Estimates, from a fitted model

At 300 K, UTl2Cl4O4 has an ML-estimated volume per atom of 22.1 Å³/atom.